Approximate values from a learned model for known or invented materials

With ML-r2SCAN meta-GGA, we obtain for Ra3In2O5F2 in I4/mmm a mean electron effective mass of 0.30 electron masses.
Calculations on Te10H10F2Ba2O4 in P21 with ML-r²SCAN+rVV10 yield a mean electron effective mass of 0.52 electron masses.
Calculations on Ca2BN2H in Pnma with ML-r2SCAN meta-GGA yield a mean electron effective mass of 1.23 electron masses.
With ML-r2SCAN meta-GGA, we obtain for Mg2BAlO4 in I-4 a mean electron effective mass of 0.59 electron masses.